Properties predicted by machine learning (not simulated directly):

Compound  Space group  System  Theory  Remark  Result
tetragonal Pd16AlBi7 (101)  P4/mmm, no. 123  -  ML-DFT (r2SCAN)  -  O adsorption energy (r2SCAN) 0.54 eV
amorphous B0.67Hf0.33O1.665  -  -  ML-r²SCAN+rVV10  a learned potential made the glass  modulus of elasticity 71 GPa
monoclinic SiCH2Cl3  P21/c, no. 14  -  ML-hybrid DFT (HSE06)  -  predicted E_g 6.95 eV
hexagonal TlGdSe2  P63/mmc, no. 194  at 300 K  ML-DFT (r2SCAN)  -  lattice thermal conductivity κ_pure of isotopically pure material 1.32 W/(m·K)
KPt2Se3  P-3m1  -  ML-DD-r²SCANH with spin-orbit coupling  -  predicted E_g 1.58 eV
In0.1875Ga0.8125As0.6875Sb0.3125/In0.5625Al0.4375As0.25P0.75 interface on a (001) GaAs substrate  -  -  ML-HSE06+SOC  this method failed a lab check  electron barrier from In0.1875Ga0.8125As0.6875Sb0.3125 into In0.5625Al0.4375As0.25P0.75 0.33 eV
monoclinic Cu2CdSiTeSe3  Cm, no. 8  Li at the Cd position, in the growth that favours it most  ML-r²SCAN with HSE06 band edges  further charges may be stable  formation energy ΔE_f with the Fermi level at the center of the bandgap -0.01 eV
amorphous Mg61Al25Si14 oxide  -  -  ML-DFT (r2SCAN)  a learned potential made the glass  predicted gap with tail states 3.77 eV
monoclinic LiBaSr2GaPAsTe2  P21/c, no. 14  neutral vacancy on the Te sublattice, Te-rich  ML-r²SCAN+rVV10  -  defect formation energy 4.42 eV
TiN(100)/ML h-BN junction  -  -  ML-r²SCAN+rVV10 with HSE06 band edges  this method failed a lab check  E_c − E_F at the interface 1.30 eV
Ti13Sn8N7  R-3m  (10-14) surface  an ML model of the study of adsorption in HSE06+D4 (starting from r²SCAN's structures)  -  energy change on sulfur adsorption using the HSE06 hybrid functional with Grimme's D4 dispersion -2.16 eV
tetragonal Mg3Zn2HgGe6P12  I-4, no. 82  -  ML-DFT (r2SCAN)  -  ε_elec from r2SCAN 9.9